Surrogate-model predictions

compound & space group & case & theory & remark & result \\
\hline
α-quartz SiO2 & - & Na at an interstitial site paired with Re occupying one Si site at nearest-neighbour distance & estimated HSE06 & shallow levels aren't counted & position of the -1/-2 level above the VBM 7.53 eV \\
ZnTe & F-43m & +1 state of interstitial Pd atoms, zinc-blende & estimated r2SCAN & - & migration barrier 0.32 eV \\
h-BN & - & F_i interstitial beside a beryllium atom at an interstitial site & ML-predicted HSE06 & - & binding energy (positive if they attract) (Fermi level at mid-gap) 3.34 eV \\
wurtzite GaN & P63mc & Se at a site normally held by N with Mn substituting for Ga as its nearest neighbour & estimated HSE06 & shallow levels aren't counted & +2/+1 level, VBM-referenced 0.33 eV \\
3C-SiC & - & substitutional La on the C sublattice diffusing with a C vacancy in the +3 charge state & ML-estimated HSE06 & - & migration barrier 6.21 eV \\
bixbyite In2O3 & - & N on O's site next to Na on In's site & ML-HSE06 & - & association energy for N_O(+3) + Na_In(-2) → N_O–Na_In(+1) 3.39 eV \\
TaC & - & S_Ta–V_Ta complex, rock-salt & ML-estimated r2SCAN & - & migration barrier 4.78 eV \\
SiGe & - & interstitial Ni atom in the +2 charge state, ordered zinc-blende & ML-estimated r2SCAN & - & hopping barrier for long-range diffusion 0.65 eV \\
zinc-blende InP & - & N at a P site paired with substitutional Sn on the In sublattice & ML-estimated HSE06 & shallow levels aren't counted & transition level below conduction band (0/-1) 0.02 eV \\
diamond cubic Si & - & Cl_i defect and Fe at an interstitial site on neighbouring sites & ML-HSE06 & shallow levels aren't counted & transition level above valence band (+2/+1) 0.14 eV \\
rock-salt MgO & - & nearest-neighbour configuration of one Sb atom in place of a host Mg atom and In at a site normally held by Mg & ML-estimated HSE06 & shallow levels aren't counted & +2/0 level, VBM-referenced 5.01 eV \\
HfZrO4 & Pc & Mg on Zr's site next to W on Hf's site, an ordered alloy & ML-HSE06 & shallow levels aren't counted & transition level for +2/0 relative to the VBM 0.82 eV \\
InGaZnO4 & P2/m & N occupying one O site immediately neighbouring a single Ti atom replacing Zn, an ordered alloy & estimated HSE06 & - & binding energy for N_O(-1) + Ti_Zn(+2) → N_O–Ti_Zn(+1) 1.23 eV \\
bulk 2H-MoS2 & - & Ca at a site normally held by Mo paired with an empty S lattice site at nearest-neighbour distance & surrogate HSE06 & - & energy lowering upon pairing, Ca_Mo(-2) + v_S(0) → Ca_Mo–v_S(-2) 0.68 eV \\
zinc-blende BAs & - & +4 state of Si on interstitial sites & ML-r2SCAN & - & energy barrier for diffusion (excluding formation) 2.51 eV \\
hexagonal La2O3 & - & complex of cadmium replacing a lanthanum atom and a Hf_La substitution & ML-estimated HSE06 & - & binding energy of the complex formed via Cd_La(-3) + Hf_La(-1) → Cd_La–Hf_La(-4) 0.2 eV \\
ZrSiO4 & I41/amd & As at a site normally held by Si and substitutional La on the Zr site on neighbouring sites & ML-HSE06 & shallow levels aren't counted & transition level for 0/-2 relative to the VBM 4.82 eV \\
zinc-blende GaP & F-43m & Li atom occupying a Ga site beside Cd at a Ga site & ML-HSE06 & shallow levels aren't counted & -2/-3 ionization level above the VBM 1.11 eV \\
wurtzite ZnO & - & one S atom in place of a host O atom next to the Al-on-Zn substitution & ML-HSE06 & - & neutral complex dissociation energy -0.33 eV \\
fluorite CaF2 & - & Y_Ca–V_Ca pair carrying total charge -1 & surrogate HSE06 & - & energy barrier for diffusion (excluding formation) 2.77 eV \\
tetragonal SrTiO3 & I4/mcm & W_Sr-Y_Sr complex & ML-estimated HSE06 & - & pair binding energy for a Fermi level at the host's own trapped hole's level -0.03 eV \\
monoclinic hafnia & - & complex of phosphorus incorporated on the hafnium sublattice and a vanadium interstitial defect & ML-predicted HSE06 & - & E$_{bind}$ (positive = bound) for P$_{Hf}^{•}$ + vanadium$_{i}^{×}$ -> (P$_{Hf}$–vanadium$_{i}$)$^{•}$ 1.58 eV \\
bulk 2H-WSe2 & - & C-on-W substitution next to the N_Se substitutional defect & ML-estimated HSE06 & - & binding energy in the neutral charge state -0.21 eV \\
w-AlN & - & As-on-N substitution adjacent to Ti substituting for Al & ML-estimated HSE06 & - & binding energy (positive if they attract) (As_N(0) + Ti_Al(-1) → As_N–Ti_Al(-1)) 0.68 eV \\
α-SnO & - & Ga on the Sn sublattice with La substituting for Sn as its nearest neighbour & estimated HSE06 & - & binding energy (positive if they attract) (Ga_Sn(-1) + La_Sn(-1) → Ga_Sn–La_Sn(-2)) 0.03 eV \\
baddeleyite (ZrO2) & - & complex of Cd substituting for Zr and a S atom occupying an O site & ML-predicted HSE06 & - & charge-conserving binding energy for Cd_Zr(-2) + S_O(+2) → Cd_Zr–S_O(0) 1.79 eV \\
sinoite (Si2N2O) & - & Nb at a Si site next to a P atom occupying a N site & ML-predicted HSE06 & shallow levels aren't counted & position of the -1/-3 level above the VBM 6.6 eV \\
C & Fd-3m & complex of an In atom occupying a C site and S substituting for C & ML-predicted HSE06 & - & binding energy associated with In_C(-1) + S_C(0) → In_C–S_C(-1) 0.91 eV \\
germanium & - & Sn in place of one Ge atom beside a Si_Ge substitution & ML-predicted HSE06 & - & binding energy when E_F lies at mid-gap 0.01 eV \\
fluorite CeO2 & - & Ce monovacancy next to the Y-on-Ce substitution & surrogate HSE06 & shallow levels aren't counted & transition level above valence band (-1/-3) 1.53 eV \\
monoclinic Ga2O3 & - & single Mn atom replacing Ga immediately neighbouring substitutional Fe on the Ga site & ML-estimated HSE06 & - & pair binding energy for a Fermi level at the host's own trapped hole's level -0.4 eV \\
θ-Al2O3 & - & Li_Al-N_O complex & estimated HSE06 & shallow levels aren't counted & location of ε(-1/-2) above the valence band edge 2.89 eV \\